{"compound": "Ti3Re2Tl", "space_group": "P4/mmm", "system": "(110) surface", "method": "ML-DFT (r2SCAN)", "workfunction [eV]": 4.5}
{"compound": "technetium trifluoride (11-26)", "space_group": "R-3c", "method": "ML-DFT (r2SCAN)", "ionization energy [eV]": 6.2}
{"compound": "Ba2MgBi2", "space_group": "Cmc21", "system": "Li interstitial, in the growth limit that most favours this defect", "method": "ML-r2SCAN+rVV10 with HSE06 band edges", "remark": "further charges may be stable", "defect formation energy at mid-gap [eV]": 0.1}
{"compound": "Sc4RhAl", "space_group": "F-43m", "method": "ML-DFT (r2SCAN)", "plasma frequency [eV]": 1.1}